| compound | theory | remark | result |
|---|---|---|---|
| GaSb/In0.8125Al0.0625Ga0.125As on GaAs(110) | ML-HSE06 + SOC | this method failed a lab check | valence band step from In0.8125Al0.0625Ga0.125As to GaSb 0.84 eV |
| CdSTe (Te content 12.5%)/CdMgSe (Cd content 56.25%) heterojunction, coherently strained to (110)-oriented GaAs0.625Sb0.375 | ML-HSE06 + SOC | this method failed a lab check | valence band step from Cd0.5625Mg0.4375Se to CdS0.875Te0.125 0.14 eV |
| In0.25Al0.125Ga0.625As/ZnMgSe (Zn content 75%) heterojunction, coherently strained to (001)-oriented Al0.4375Ga0.5625As | ML-HSE06 + SOC | this method failed a lab check | valence band step from Zn0.75Mg0.25Se to In0.25Al0.125Ga0.625As 1.15 eV |
| In0.3125Ga0.6875As0.1875Sb0.8125/HgMgSe (Hg content 12.5%) heterojunction, coherently strained to (001)-oriented GaSb | ML-HSE06 + SOC | this method failed a lab check | valence band step from Hg0.125Mg0.875Se to In0.3125Ga0.6875As0.1875Sb0.8125 1.90 eV |
| GaSb/InAlAs (In content 12.5%) heterojunction, coherently strained to (001)-oriented GaSb | ML-HSE06 + SOC | this method failed a lab check | valence band step from In0.125Al0.875As to GaSb 0.78 eV |
| In0.125Ga0.875As/In0.375Al0.625As0.1875P0.8125 on GaAs(001) | ML-HSE06 + SOC | this method failed a lab check | valence band step from In0.375Al0.625As0.1875P0.8125 to In0.125Ga0.875As 0.75 eV |
| InAlSb (In content 43.75%)/GaSb heterojunction, coherently strained to (110)-oriented InAs | ML-HSE06 + SOC | this method failed a lab check | valence band step from GaSb to In0.4375Al0.5625Sb -0.08 eV |
| GaAs0.875P0.125/Al0.5625Ga0.4375As on MgS(001) | ML-HSE06 + SOC | this method failed a lab check | valence band step from Al0.5625Ga0.4375As to GaAs0.875P0.125 0.27 eV |